Output of a DFT surrogate (not simulated directly).

orthorhombic InPtMg (112) surface (No. 62)
functional: ML-r2SCAN
surface formation energy: 1.02 J/m2

orthorhombic SbIF2 (No. 29)
functional: ML-r2SCAN
electronic part of the relative permittivity (ε_el): 3.77

4H SiC (10-10) with a L12 VIr3 (100) overlayer
functional: ML-r2SCAN+rVV10 with HSE06 band edges
remark: this method failed a lab check
n-type barrier height: 1.83 eV

orthorhombic Na7TlTe20 (No. 63)
functional: ML-r2SCAN+rVV10
estimated energy band gap: 0.25 eV

monoclinic GaCdCuTe3 (No. 8)
functional: ML-HSEsol
ε(0): 11.5

interface of AlAsP (P content 43.75%) with GaAsP (P content 18.75%) on a (110) GaAs substrate
functional: ML-HSE06 + SOC
remark: this method failed a lab check
conduction band offset ΔE_c (positive if lower in AlAs0.5625P0.4375): 0.10 eV

Ge2SeAs2 (Cc)
functional: ML-r2SCAN+rVV10
estimated energy band gap: 0.57 eV

tetragonal FePd (100)/tetragonal BaCu2O2 (112) interface
functional: ML-r2SCAN+rVV10
remark: this method failed a lab check
ideal work of separation (W_sep): 2.10 J/m2

amorphous Ni81Zr19 oxynitride with 7% N
functional: ML-r2SCAN with HSE06's shift
remark: a learned potential made the glass; this method failed a lab check
estimated E_Tauc: 3.85 eV

rhombohedral Ta4LiS8 (10-17) surface (No. 160)
functional: ML-r2SCAN
surface formation energy: 0.40 J/m2

HfCuSiAs (P4/nmm), (001) surface
functional: ML-r2SCAN+rVV10
workfunction: 5.08 eV

IrSi2 (Cmce), (101) surface
functional: an ML model of the study of adsorption in HSE06 (starting from r2SCAN's structures)
H adsorption energy (HSE06): -0.58 eV

tetragonal NbFeO4 (100) surface (No. 109)
functional: ML-r2SCAN
ionization potential: 7.26 eV

orthorhombic Ti3O3N2 (100) surface (No. 63), from the bulk band edges
functional: ML-r2SCAN
ionization potential: 5.99 eV

amorphous Sb68Sc27La5 oxynitride with 27% N
functional: ML-HSE06
remark: a learned potential made the glass
estimated bandgap energy with band tails included: 2.92 eV

a-Ta0.79Al0.21O0.89N0.93
functional: ML-r2SCAN+rVV10
remark: a learned potential made the glass
E: 147 GPa

rutile-structured ZnF2 (100)/W (110) interface
functional: ML-r2SCAN+rVV10 with HSE06 band edges
n-type barrier height: 1.64 eV

interface of Hg0.6875Cd0.3125S0.6875Se0.3125 with In0.6875Al0.3125As0.1875Sb0.8125 on a (001) InP substrate
functional: ML-HSE06 + SOC
remark: this method failed a lab check
valence band offset ΔE_v (positive if lower in In0.6875Al0.3125As0.1875Sb0.8125): -1.26 eV

rhombohedral RbTbS2 (10-14)/orthorhombic MoO3 (100) interface
functional: ML-r2SCAN+rVV10 with HSE06 band edges
remark: 4f levels left out
valence band offset ΔE_v (positive if lower in MoO3): 2.76 eV

amorphous SiO2/HfO2 gate stack with 75% Pr–25% Sc oxide dipole layer
functional: ML-r2SCAN
remark: a learned potential made the glass; this method failed a lab check; the HfO2 is largely crystalline
ΔVt: -0.518 V

orthorhombic AgY2Ca3Li2Sb5 (No. 63), interstitial aluminum
functional: an ML model of the study of a defect (r2SCAN, against HSE06's band edges)
remark: further charges may be stable
defect formation energy (DFE) with E_F at the center of the band gap, under defect-favoring growth conditions: 2.46 eV

rhombohedral PaSr2Ag3O6 (No. 148)
functional: ML-r2SCAN
m_e*: 1.18 m₀

1L GaSe/Sb (0001)
functional: ML-r2SCAN+rVV10 with HSE06 band edges
remark: this method failed a lab check
n-type barrier height: 0.80 eV

GaN (10-10) covered by Ta3Sb
functional: ML-r2SCAN with HSE06 band edges
remark: this method failed a lab check
n-type barrier height: 0.76 eV